These calculated values have been blurred a little, so none is exact

4H-SiC, Sc_Si-Si_C pair by approximate HSE06 (remark: Sc_Si–Si_C(+4) may not be converged) => defect-pair binding energy for Sc_Si(0) + Si_C(+1) + 3 h⁺ → Sc_Si–Si_C(+4) 3.22 eV
monoclinic HfO2, Y in place of one Hf atom beside Mg replacing a Hf atom by approximate HSE06 => defect-pair binding energy for Mg_Hf(-2) + Y_Hf(-1) → Mg_Hf–Y_Hf(-3) -0.38 eV
CaF2 in Fm-3m, N migration by the interstitial mechanism, fluorite-type, charge -1, unpaired electrons: 2 by approximate HSE06 => migration barrier (in all three dimensions) 0.91 eV
wurtzite GaN, complex of Cd replacing a Ga atom and a Mg atom occupying a Ga site by approximate HSE06 => transition level above valence band (-1/-2) 0.97 eV
GaSb in F-43m, Na migration by the interstitial mechanism, zinc-blende, charge +1 by approximate HSE06 => migration enthalpy (in all three dimensions) 0.56 eV
Hf0.5Zr0.5O2 in hafnia's polar orthorhombic form, with Hf and Zr in alternate (001) planes, C on O's site next to C on O's site by approximate HSE06 (remark: a level of C_O–C_O may be missing) => depth of the +4/+2 level below the CBM 2.98 eV
zinc-blende GaAs, complex of the Si_As substitutional defect and Sn on the Ga sublattice at nearest-neighbour separation by approximate HSE06 => neutral binding energy 1.57 eV
diamond-cubic Ge in Fd-3m, substitutional carbon on the germanium sublattice paired with an oxygen atom at an interstitial site by approximate HSE06 => neutral-state association energy 0.38 eV
silicon, Bi on the Si sublattice adjacent to the Se_Si substitutional defect by approximate HSE06 => binding energy in the neutral charge state 0.97 eV
beta-Si3N4 in P63/m, Ti substituting for Si next to the N vacancy by approximate HSE06 => fixed-charge binding energy for Ti_Si(-1) + v_N(-1) → Ti_Si–v_N(-2) 1.88 eV
zinc-blende SiGe in F-43m, Sn_Ge-V_Si complex, an ordered alloy by approximate HSE06 (remark: Sn_Ge(0) can rearrange into a lower defect) => energy gain upon Sn_Ge(0) + v_Si(-2) → Sn_Ge–v_Si(-2) 0.86 eV
In0.5Ga0.5As, with In and Ga in alternate (001) planes (the real alloy is mostly random), In vacancy by approximate HSE06 (remark: v_In can rearrange into a lower defect) => ε(-1/-2) above the valence band maximum 0.27 eV